ML estimates (not calculations):

GaAs1−xSbx (x = 0.4375)/In0.1875Al0.8125As0.375P0.3125Sb0.3125 heterojunction grown on In0.125Al0.25Ga0.625As(110)
functional: ML-HSE06 with spin–orbit coupling
remark: this method failed a lab check
hole barrier from the first layer into the second: 0.54 eV

In0.625Al0.1875Ga0.1875As/AlAs0.25P0.3125Sb0.4375 on In0.5625Ga0.4375As(001)
functional: ML-HSE06 with spin–orbit coupling
remark: this method failed a lab check
hole barrier from the first layer into the second: 0.01 eV

GaAs1−xPx (x = 0.8125)/AlAs heterojunction grown on GaAs(001)
functional: ML-HSE06 with spin–orbit coupling
remark: this method failed a lab check
hole barrier from the first layer into the second: 0.36 eV

InAs0.25P0.75/In0.3125Al0.125Ga0.5625As0.5Sb0.5 on InAs(001)
functional: ML-HSE06 with spin–orbit coupling
remark: this method failed a lab check
hole barrier from the first layer into the second: -0.51 eV